Machine-learning estimates, not calculations

- I4/mmm In(110) on P4132 Mo3Al2C(110): surrogate r2SCAN+rVV10 work of separation 2.35 J/m²